Zr2Hf6C (R-3m); ML-r2SCAN; formation enthalpy -0.20 eV/atom